Surrogate-model predictions

Crystal  Functional  Remark  Result
CuAu(101) deposited on MgF2(101)  estimated r2SCAN+rVV10  this method failed a lab check: a work of adhesion's change between two substrates  separation work 0.49 J m⁻²
Fm-3m Co(111) on P-3m1 CaMg2Sb2(0001)  estimated r2SCAN+rVV10  this method failed a lab check: work of separation  ideal work of separation (W_sep) 1.68 J m⁻²
NdZn(100) with a TmIn3(100) overlayer  estimated r2SCAN+rVV10  -  ideal work of separation (W_sep) 2.2 J m⁻²
Ta(110) with a Nb4AlC3(0001) overlayer  estimated r2SCAN+rVV10  -  ideal work of separation (W_sep) 5.18 J m⁻²
rhombohedral MoS2(0001) with a NaScO2(0001) overlayer  estimated r2SCAN+rVV10  -  ideal work of separation (W_sep) 0.43 J m⁻²
Si3Ge(112) [diamond structure (110)] with a Cu3VS4(110) overlayer  estimated r2SCAN+rVV10  -  ideal work of separation (W_sep) 1.25 J m⁻²
P4/mbm Hf3Ge2(110) on Pm-3m Ni3Si(100)  estimated r2SCAN+rVV10  -  ideal work of separation (W_sep) 4.64 J m⁻²
Amm2 BaTiO3(010) on Fd-3m MgAl2O4(110)  estimated r2SCAN+rVV10  -  ideal work of separation (W_sep) 2.66 J m⁻²
InF3(0001) with a TaNi3(001) overlayer  estimated r2SCAN+rVV10  this method failed a lab check: work of separation  ideal work of separation (W_sep) 1.26 J m⁻²
BiGaO3(001) with a PdCu3(100) overlayer  estimated r2SCAN+rVV10  this method failed a lab check: work of separation  ideal work of separation (W_sep) 1.19 J m⁻²
cubic HfO2(111) with a Co2MnSi(111) overlayer  estimated r2SCAN+rVV10  this method failed a lab check: work of separation  ideal work of separation (W_sep) 1.4 J m⁻²
GeSb2Te4(0001) with a TiAl(101) overlayer  estimated r2SCAN+rVV10  this method failed a lab check: work of separation  ideal work of separation (W_sep) 1.19 J m⁻²
HfMo2(110) with a TbZn(100) overlayer  estimated r2SCAN+rVV10  -  ideal work of separation (W_sep) 3.74 J m⁻²
HfO2(010) (Pbca) with a Pd4Se(001) overlayer  estimated r2SCAN+rVV10  this method failed a lab check: work of separation  ideal work of separation (W_sep) 1.57 J m⁻²
Pm-3m MgAu(110) on R-3m CsICl2(01-12)  estimated r2SCAN+rVV10  this method failed a lab check: work of separation  ideal work of separation (W_sep) 1.05 J m⁻²
TaRu(111) with a Na(111) overlayer  estimated r2SCAN+rVV10  -  ideal work of separation (W_sep) 1.76 J m⁻²
Pd(001) deposited on Sr2TiO4(001)  estimated r2SCAN+rVV10  this method failed a lab check: a work of adhesion's change between two substrates  separation work 1.2 J m⁻²
V3S(110) with a V3Si(110) overlayer  estimated r2SCAN+rVV10  -  ideal work of separation (W_sep) 4.51 J m⁻²
SrSe(100) with a Cu3Sn(001) overlayer  estimated r2SCAN+rVV10  this method failed a lab check: work of separation  ideal work of separation (W_sep) 0.7 J m⁻²
NiSi2(111) with a Co2FeAl(111) overlayer  estimated r2SCAN+rVV10  -  ideal work of separation (W_sep) 4.97 J m⁻²
Pr2O2Te(103) with a MnO(100) overlayer  estimated r2SCAN+rVV10  -  ideal work of separation (W_sep) 0.86 J m⁻²
P-3m1 CaMg2N2(0001) on P63/mmc InSe(0001)  estimated r2SCAN+rVV10  -  ideal work of separation (W_sep) 0.42 J m⁻²
AuSn(10-10) with a SrNb4O6(001) overlayer  estimated r2SCAN+rVV10  -  ideal work of separation (W_sep) 1.08 J m⁻²
hexagonal GaN(11-20) with a Tm(10-10) overlayer  estimated r2SCAN+rVV10  this method failed a lab check: work of separation  ideal work of separation (W_sep) 3.19 J m⁻²